Properties predicted by machine learning for materials that may not exist (not first-principles results).

## KNbO3/KTa0.5Sb0.5O3 (substrate: SrSnO3(001))
an ML model of a dielectric-dependent hybrid + spin-orbit coupling results
remark: this method failed a lab check
hole barrier from the first layer into the second: 0.52 eV

## PbTiO3/PbSnO3 on SrTiO3(001)
an ML model of a dielectric-dependent hybrid + spin-orbit coupling results
remark: this method failed a lab check
hole barrier from the first layer into the second: 0.59 eV

## Sr0.5Ca0.5SnO3/Y0.5Bi0.5ScO3 (substrate: KTaO3(001))
an ML model of a dielectric-dependent hybrid + spin-orbit coupling results
remark: this method failed a lab check
hole barrier from the first layer into the second: -1.74 eV

## SrZr0.75Sn0.25O3/NaNbO3 (substrate: Ba0.5Pb0.5ZrO3(001))
an ML model of a dielectric-dependent hybrid + spin-orbit coupling results
remark: this method failed a lab check
hole barrier from the first layer into the second: -0.81 eV

## YAlO3/KNbO3 (substrate: LaAlO3(001))
an ML model of a dielectric-dependent hybrid + spin-orbit coupling results
remark: this method failed a lab check
hole barrier from the first layer into the second: -0.29 eV

## SrZrO3/KTa0.5Nb0.5O3 (substrate: PbZrO3(001))
an ML model of a dielectric-dependent hybrid + spin-orbit coupling results
remark: this method failed a lab check
hole barrier from the first layer into the second: -0.66 eV

## β-Al1.25In0.25Ga0.5O3/β-(Al0.375Ga0.625)2O3 (substrate: β-Al0.5In0.5GaO3(001))
an ML model of a dielectric-dependent hybrid + spin-orbit coupling results
remark: this method failed a lab check
hole barrier from the first layer into the second: -0.18 eV

## Ba0.5Pb0.5HfO3/Ba0.5Ca0.5ZrO3 (substrate: Ba0.5Pb0.5HfO3(001))
an ML model of a dielectric-dependent hybrid + spin-orbit coupling results
remark: this method failed a lab check
hole barrier from the first layer into the second: 0.78 eV

## NaSbO3/La0.5Y0.5Al0.25Sc0.75O3 (substrate: LaAl0.75Sc0.25O3(001))
an ML model of a dielectric-dependent hybrid + spin-orbit coupling results
remark: this method failed a lab check
hole barrier from the first layer into the second: -0.97 eV

## BaHf0.75Ti0.25O3/SrZrO3 (substrate: PrScO3(001))
an ML model of a dielectric-dependent hybrid + spin-orbit coupling results
remark: this method failed a lab check
hole barrier from the first layer into the second: 0.29 eV

## β-(Al0.375Ga0.625)2O3/β-Co0.5In0.25Sc1.25O3 (substrate: β-Al1.25Ga0.75O3(010))
an ML model of a dielectric-dependent hybrid + spin-orbit coupling results
remark: this method failed a lab check
hole barrier from the first layer into the second: -0.25 eV

## β-(In0.125Ga0.875)2O3/β-(Al0.75Ga0.25)2O3 (substrate: β-Ga2O3(−201))
an ML model of a dielectric-dependent hybrid + spin-orbit coupling results
remark: this method failed a lab check
hole barrier from the first layer into the second: 0.50 eV

## La0.5Bi0.5Al0.25Sc0.75O3/KTaO3 (substrate: KNbO3(001))
an ML model of a dielectric-dependent hybrid + spin-orbit coupling results
remark: this method failed a lab check
hole barrier from the first layer into the second: 0.93 eV

## PbTiO3/LaSc0.25Lu0.75O3 (substrate: SrHf0.25Ti0.75O3(001))
an ML model of a dielectric-dependent hybrid + spin-orbit coupling results
remark: this method failed a lab check
hole barrier from the first layer into the second: 0.63 eV

## β-(Al0.25Ga0.75)2O3/β-(Al0.625Ga0.375)2O3 (substrate: β-Al0.5In0.5GaO3(010))
an ML model of a dielectric-dependent hybrid + spin-orbit coupling results
remark: this method failed a lab check
hole barrier from the first layer into the second: 0.16 eV

## Ca0.5Pb0.5Zr0.5Hf0.5O3/La0.5Y0.5Al0.25Sc0.75O3 (substrate: KTaO3(001))
an ML model of a dielectric-dependent hybrid + spin-orbit coupling results
remark: this method failed a lab check
hole barrier from the first layer into the second: 1.03 eV

## LaGa0.75In0.25O3/KNbO3 (substrate: SrTiO3(001))
an ML model of a dielectric-dependent hybrid + spin-orbit coupling results
remark: this method failed a lab check
hole barrier from the first layer into the second: -0.02 eV

## AgTaO3/BaZr0.25Ti0.75O3 (substrate: LaSc0.5Lu0.5O3(001))
an ML model of a dielectric-dependent hybrid + spin-orbit coupling results
remark: this method failed a lab check
hole barrier from the first layer into the second: 0.41 eV

## KNb0.75Sb0.25O3/LaGaO3 (substrate: LaScO3(001))
an ML model of a dielectric-dependent hybrid + spin-orbit coupling results
remark: this method failed a lab check
hole barrier from the first layer into the second: -0.02 eV

## Sr0.5Pb0.5ZrO3/SrSnO3 on NdScO3(001)
an ML model of a dielectric-dependent hybrid + spin-orbit coupling results
remark: this method failed a lab check
hole barrier from the first layer into the second: 1.58 eV

## KTa0.75Nb0.25O3/Y0.5Bi0.5Al0.25Sc0.75O3 (substrate: KNbO3(001))
an ML model of a dielectric-dependent hybrid + spin-orbit coupling results
remark: this method failed a lab check
hole barrier from the first layer into the second: -0.94 eV

## β-Al0.75In0.5Ga0.75O3/β-Al0.25Ga1.75O3 on β-In0.25Ga1.75O3(010)
an ML model of a dielectric-dependent hybrid + spin-orbit coupling results
remark: this method failed a lab check
hole barrier from the first layer into the second: -0.03 eV

## β-Al0.5In0.25Ga1.25O3/β-(In0.25Ga0.75)2O3 (substrate: β-Ga2O3(010))
an ML model of a dielectric-dependent hybrid + spin-orbit coupling results
remark: this method failed a lab check
hole barrier from the first layer into the second: 0.05 eV

## β-Al0.25In0.25Ga1.5O3/β-(Al0.75Ga0.25)2O3 (substrate: β-Ga2O3(001))
an ML model of a dielectric-dependent hybrid + spin-orbit coupling results
remark: this method failed a lab check
hole barrier from the first layer into the second: 0.29 eV

## β-Al1.25Ga0.75O3/β-Al1.5In0.5O3 on β-Al1.25Ga0.75O3(−201)
an ML model of a dielectric-dependent hybrid + spin-orbit coupling results
remark: this method failed a lab check
hole barrier from the first layer into the second: -0.34 eV

## PbGeO3/CaZr0.75Sn0.25O3 (substrate: SrTiO3(001))
an ML model of a dielectric-dependent hybrid + spin-orbit coupling results
remark: this method failed a lab check
hole barrier from the first layer into the second: 1.18 eV

## LaAl0.75Y0.25O3/NaTaO3 (substrate: SrHfO3(001))
an ML model of a dielectric-dependent hybrid + spin-orbit coupling results
remark: this method failed a lab check
hole barrier from the first layer into the second: -0.05 eV

## Sr0.5Pb0.5Zr0.75Sn0.25O3/LaScO3 (substrate: SrZrO3(001))
an ML model of a dielectric-dependent hybrid + spin-orbit coupling results
remark: this method failed a lab check
hole barrier from the first layer into the second: 0.65 eV

## KNbO3/Ba0.5Sr0.5Hf0.25Ti0.75O3 (substrate: PrScO3(001))
an ML model of a dielectric-dependent hybrid + spin-orbit coupling results
remark: this method failed a lab check
hole barrier from the first layer into the second: 0.07 eV

## LaAlO3/KSbO3 (substrate: LSAT(001))
an ML model of a dielectric-dependent hybrid + spin-orbit coupling results
remark: this method failed a lab check
hole barrier from the first layer into the second: 0.51 eV

## K0.5Na0.5Ta0.25Nb0.75O3/AgNbO3 (substrate: PbTiO3(001))
an ML model of a dielectric-dependent hybrid + spin-orbit coupling results
remark: this method failed a lab check
hole barrier from the first layer into the second: -0.82 eV

## Sr0.5Pb0.5SnO3/PbZr0.25Ti0.75O3 (substrate: BaHf0.75Sn0.25O3(001))
an ML model of a dielectric-dependent hybrid + spin-orbit coupling results
remark: this method failed a lab check
hole barrier from the first layer into the second: -0.48 eV